Estimates from a network trained on simulations for materials that may not exist (not first-principles results)

1. YPo5 (P6/mmm): ML-r²SCAN mean phonon frequency 74.2 cm^-1
2. Mg3CrIn2Ni3F26 (C2/c): ML-r2SCAN+U+rVV10 mean phonon frequency 308 cm^-1
3. η-Ti3NiAl2N: ML-r²SCAN mean phonon frequency 302 cm^-1
4. TbNiSi (F-43m): ML-r²SCAN mean phonon frequency 173 cm^-1
5. MnCr2TeO8 (Cmmm): ML-r2SCAN+U mean phonon frequency 428 cm^-1
6. ErScTe3 (Pnma): ML-r²SCAN mean phonon frequency 114 cm^-1
7. Na8Al6H2Si6O27 (P1): ML-r²SCAN mean phonon frequency 513 cm^-1
8. In2MnNb6Cl18 (R-3): ML-r2SCAN+U mean phonon frequency 181 cm^-1
9. AlLi2F8 (C2): ML-r2SCAN+U mean phonon frequency 317 cm^-1
10. Pr2O2(GeN2) (P-3m1): ML-r²SCAN mean phonon frequency 329 cm^-1
11. Ca3(AlO3)2 (C2/c): ML-r²SCAN mean phonon frequency 381 cm^-1
12. CsTlSnSePt2 (C2/m): ML-r2SCAN+rVV10 mean phonon frequency 97 cm^-1
13. Tl2ZrAs2S6 (P-3): ML-r2SCAN+rVV10 mean phonon frequency 171 cm^-1
14. Zr(AsO4)F (C2/m): ML-r²SCAN mean phonon frequency 393 cm^-1
15. KMnNb3BrF9 (P1): ML-r2SCAN+U mean phonon frequency 243 cm^-1
16. Ba3Fe2(TeO3)6 (R-3c): ML-r2SCAN+U mean phonon frequency 311 cm^-1
17. BaZnSi2N4 (I-4): ML-r²SCAN mean phonon frequency 453 cm^-1
18. LaSbP (Pm): ML-r²SCAN mean phonon frequency 148 cm^-1
19. CaSiWO6 (P-31c): ML-r²SCAN mean phonon frequency 428 cm^-1
20. Tl2MnF6 (P3121): ML-r2SCAN+U mean phonon frequency 230 cm^-1
21. SrLi2SiSeS3 (P1): ML-r²SCAN mean phonon frequency 243 cm^-1
22. CrHf(PO4)2 (P21/m): ML-r2SCAN+U mean phonon frequency 487 cm^-1
23. LiTiTaO5 (P21/c): ML-r²SCAN mean phonon frequency 387 cm^-1
24. CeInSiS4 (P-1): ML-r2SCAN+rVV10 mean phonon frequency 210 cm^-1